Surrogate-model predictions

WC(101̄0)/BaMgF₄(010); ML-estimated r2SCAN+rVV10 (remark: this method failed a lab check: work of separation); work of separation per unit area: 0.41 J m⁻²
SrMnO₃(100)/Bi₂SiO₅(100); ML-estimated r2SCAN+rVV10; work of separation per unit area: 2.05 J m⁻²
PrN(100)/CuCl(100); ML-estimated r2SCAN+rVV10; work of separation per unit area: 1.24 J m⁻²
Fm-3m NdSb(100) on P213 RuSi(110); ML-estimated r2SCAN+rVV10 (remark: this method failed a lab check: work of separation); work of separation per unit area: 2 J m⁻²
IrO₂(110)/LaMg₂(100); ML-estimated r2SCAN+rVV10; work of separation per unit area: 4.32 J m⁻²
Fd-3m ScNi2(110) on I4/mcm KInTe2(110); ML-estimated r2SCAN+rVV10 (remark: this method failed a lab check: work of separation); work of separation per unit area: 2.08 J m⁻²
P21/c Ba3P14(010) on R-3m MgAl2Se4(0001); ML-estimated r2SCAN+rVV10; work of separation per unit area: 0.16 J m⁻²
Al(111)/Mg₂PN₃(100); ML-estimated r2SCAN+rVV10 (remark: this method failed a lab check: work of separation); work of separation per unit area: 1.38 J m⁻²